Machine-learning estimates for possibly hypothetical materials (not simulated directly):

crystal  space group  system  functional  remark  result
Ga3Sc3Y3CsO14  R3m, #160  V_O defect, Δμ at the growth limit of lowest defect ΔHf  ML-r2SCAN with HSE06 band edges  further charges may be stable  formation energy with the Fermi level at midgap 0.18 eV
ScIn3P4  P-43m, #215  P_i defect, Δμ at the growth limit of lowest defect ΔHf  ML-r2SCAN with HSE06 band edges  further charges may be stable  formation energy with the Fermi level at midgap 2.32 eV
Sn2BeCdAs4  I-4, #82  Sb_Sn defect  an ML model of the study of a defect (r2SCAN+rVV10, against HSE06's band edges)  further charges may be stable  E_f(defect) at EF = (EV + EC)/2 for the most favorable chemical potentials 0.64 eV
WBaON2  P1, #1  Mg_i defect, Δμ at the growth limit of lowest defect ΔHf  ML-r2SCAN with HSE06 band edges  further charges may be stable  formation energy with the Fermi level at midgap 2.10 eV
GeN2  Pa-3  Rh on Ge's site  an ML model of the study of a defect (r2SCAN, against HSE06's band edges)  further charges may be stable  E_f(defect) at EF = (EV + EC)/2 for the most favorable chemical potentials -0.39 eV
Sn2Zn2SbN3  C2, #5  H_i defect  an ML model of the study of a defect (r2SCAN+rVV10, against HSE06's band edges)  further charges may be stable  E_f(defect) at EF = (EV + EC)/2 for the most favorable chemical potentials 0.56 eV
NbSr2N3  C2/c, #15  Zr_Nb defect, Δμ at the growth limit of lowest defect ΔHf  ML-r2SCAN with HSE06 band edges  further charges may be stable  formation energy with the Fermi level at midgap 0.27 eV
TeMo2At3W2O4  R-3m, #166  V_O defect, Δμ at the growth limit of lowest defect ΔHf  ML-r2SCAN+rVV10 with HSE06 band edges  further charges may be stable  formation energy with the Fermi level at midgap 2.08 eV
NaSbS2  C2/c  Fe on Na's site, in the growth that favours it most  ML-r2SCAN with HSE06 band edges  further charges may be stable  formation energy with the Fermi level at midgap 0.98 eV
Pa2AlMnO8  C2/m, #12  Mn_Al defect, Δμ at the growth limit of lowest defect ΔHf  ML-r2SCAN with HSE06 band edges  further charges may be stable  formation energy with the Fermi level at midgap 0.10 eV
CuAlTe2  I-42d  F on Te's site, in the growth that favours it most  ML-r2SCAN+rVV10 with HSE06 band edges  further charges may be stable  formation energy with the Fermi level at midgap 2.70 eV
LaCu3Sc2O6  P-62m  Cu on Sc's site, in the growth that favours it most  ML-r2SCAN with HSE06 band edges  further charges may be stable  formation energy with the Fermi level at midgap -0.08 eV
Pd2SrS4  P21/m, #11  V_S defect, Δμ at the growth limit of lowest defect ΔHf  ML-r2SCAN with HSE06 band edges  further charges may be stable  formation energy with the Fermi level at midgap 0.70 eV
ZnHgS2  P-4m2, #115  Al_Zn defect, Δμ at the growth limit of lowest defect ΔHf  ML-r2SCAN with HSE06 band edges  further charges may be stable  formation energy with the Fermi level at midgap -0.32 eV
CrHgO4  I-4, #82  P_Cr defect  an ML model of the study of a defect (r2SCAN+rVV10, against HSE06's band edges, with one trapped carrier's self-interaction removed)  further charges may be stable  E_f(defect) at EF = (EV + EC)/2 for the most favorable chemical potentials 1.23 eV
ZnBeGe2As4  I-4, #82  V_Be defect, Δμ at the growth limit of lowest defect ΔHf  ML-r2SCAN+rVV10 with HSE06 band edges  further charges may be stable  formation energy with the Fermi level at midgap 1.02 eV